Formula & Functional & Remark & Electron barrier from the first layer into the second [eV] \\
\hline
junction between Mg0.0625Zn0.9375O and AlN, coherently strained to (0001)-oriented AlN & ML-HSE06 + spin-orbit coupling & this method failed a lab check & 1.71 \\
junction between Al0.25Ga0.75N and Mg0.1875Cd0.25Zn0.5625O, coherently strained to (10−10)-oriented AlN & ML-HSE06 + spin-orbit coupling & this method failed a lab check & -0.99 \\
junction between GaSb and GaAs0.0625Sb0.9375, coherently strained to (001)-oriented InAs0.5625Sb0.4375 & ML-HSE06 + spin-orbit coupling & this method failed a lab check & -0.09 \\
junction between AlAs0.5P0.5 and Al0.4375Ga0.5625As, coherently strained to (001)-oriented GaP & ML-HSE06 + spin-orbit coupling & this method failed a lab check & 0.39 \\
ZnO/In0.375Al0.625N on ZnO(10−10) & ML-HSE06 + spin-orbit coupling & this method failed a lab check & 0.01 \\
junction between GaAs0.375Sb0.625 and MgS0.25Se0.75, coherently strained to (001)-oriented InP & ML-HSE06 + spin-orbit coupling & this method failed a lab check & 0.45 \\
junction between GaAs0.375Sb0.625 and In0.4375Al0.375Ga0.1875As, coherently strained to (001)-oriented Si0.4375Ge0.5625 & ML-HSE06 + spin-orbit coupling & this method failed a lab check & -0.20 \\
junction between Si0.375Ge0.5Sn0.125 and Si0.875Sn0.125, coherently strained to (110)-oriented GaAs & ML-HSE06 + spin-orbit coupling & this method failed a lab check & -0.19 \\
junction between Hg0.5625Cd0.4375S and InAs, coherently strained to (001)-oriented In0.875Al0.125As & ML-HSE06 + spin-orbit coupling & this method failed a lab check & 0.16 \\
junction between GaSb and InSb, coherently strained to (001)-oriented ZnTe & ML-HSE06 + spin-orbit coupling & this method failed a lab check & -0.21 \\
junction between Ge and GaAs0.625Sb0.375, coherently strained to (001)-oriented In0.875Al0.125As & ML-HSE06 + spin-orbit coupling & this method failed a lab check & 0.24 \\
junction between Ge and GaAs0.5625P0.4375, coherently strained to (110)-oriented GaAs & ML-HSE06 + spin-orbit coupling & this method failed a lab check & 0.17 \\
junction between In0.0625Al0.5625Ga0.375As and In0.125Ga0.875As, coherently strained to (001)-oriented Si & ML-HSE06 + spin-orbit coupling & this method failed a lab check & -0.15 \\
junction between In0.0625Al0.6875Ga0.25As and In0.0625Al0.9375As0.125P0.875, coherently strained to (001)-oriented AlP & ML-HSE06 + spin-orbit coupling & this method failed a lab check & -0.22 \\
junction between Zn0.4375Cd0.5625Se and Cd0.375Mg0.625S0.3125Se0.6875, coherently strained to (001)-oriented Zn0.625Cd0.375Se & ML-HSE06 + spin-orbit coupling & this method failed a lab check & 0.45 \\
junction between In0.1875Ga0.8125As0.3125Sb0.6875 and In0.8125Al0.1875As, coherently strained to (110)-oriented MgS0.5Te0.5 & ML-HSE06 + spin-orbit coupling & this method failed a lab check & -0.34 \\
junction between Hg0.6875Cd0.3125S0.8125Se0.1875 and MgS0.25Se0.6875Te0.0625, coherently strained to (001)-oriented GaAs & ML-HSE06 + spin-orbit coupling & this method failed a lab check & 1.72 \\
CdSe0.1875Te0.8125/In0.9375Ga0.0625As on Zn0.5Mg0.5Te(110) & ML-HSE06 + spin-orbit coupling & this method failed a lab check & -1.04 \\
junction between AlAs0.625Sb0.375 and InAs0.875Sb0.125, coherently strained to (001)-oriented Al0.8125Ga0.1875Sb & ML-HSE06 + spin-orbit coupling & this method failed a lab check & -0.95 \\
Si0.4375Ge0.5625/Si0.65625Ge0.28125Sn0.0625 on Si0.75Ge0.25(001) & ML-HSE06 + spin-orbit coupling & this method failed a lab check & -0.12 \\
Ge0.9375Sn0.0625/Si0.78125Ge0.21875 on Si(001) & ML-HSE06 + spin-orbit coupling & this method failed a lab check & -0.27 \\
junction between Si0.5Ge0.375Sn0.125 and Si0.46875Ge0.40625Sn0.125, coherently strained to (001)-oriented InP & ML-HSE06 + spin-orbit coupling & this method failed a lab check & 0.04 \\
In0.5Al0.5As0.4375Sb0.5625/In0.5Al0.5As on In0.375Ga0.625As(001) & ML-HSE06 + spin-orbit coupling & this method failed a lab check & -0.24 \\
junction between Ge0.875Sn0.125 and Zn0.6875Mg0.3125S0.1875Se0.8125, coherently strained to (110)-oriented Ge & ML-HSE06 + spin-orbit coupling & this method failed a lab check & 0.32 \\
Al0.75Ga0.25As0.6875Sb0.3125/Zn0.8125Mg0.1875S0.5Se0.5 on InAs(001) & ML-HSE06 + spin-orbit coupling & this method failed a lab check & -0.35 \\
junction between MgS0.5Se0.25Te0.25 and In0.0625Al0.9375P, coherently strained to (001)-oriented GaP & ML-HSE06 + spin-orbit coupling & this method failed a lab check & -0.22 \\
junction between Si0.0625Ge0.875Sn0.0625 and Si0.96875Ge0.03125, coherently strained to (001)-oriented Si0.75Ge0.25 & ML-HSE06 + spin-orbit coupling & this method failed a lab check & -0.44 \\
junction between AlAs0.875P0.125 and Cd0.8125Mg0.1875S, coherently strained to (110)-oriented InP & ML-HSE06 + spin-orbit coupling & this method failed a lab check & -0.64 \\
junction between In0.8125Ga0.1875As0.625Sb0.375 and Hg0.0625Zn0.9375Se0.9375Te0.0625, coherently strained to (001)-oriented GaAs & ML-HSE06 + spin-orbit coupling & this method failed a lab check & 0.43 \\
junction between InP and In0.375Ga0.625As, coherently strained to (001)-oriented In0.4375Al0.5625As & ML-HSE06 + spin-orbit coupling & this method failed a lab check & -0.28 \\
junction between In0.75Ga0.25As and In0.75Al0.25As0.8125Sb0.1875, coherently strained to (001)-oriented InP & ML-HSE06 + spin-orbit coupling & this method failed a lab check & 0.33 \\
junction between GaAs0.9375P0.0625 and GaAs, coherently strained to (001)-oriented Al0.875Ga0.125As & ML-HSE06 + spin-orbit coupling & this method failed a lab check & -0.03 \\